Machine-learning estimates, not calculations

According to ML-r2SCAN, La(Si) diffusing via V(Si) with charge -2 in SiC [P63mc] (4H) has a long-range migration barrier of 3.71 eV.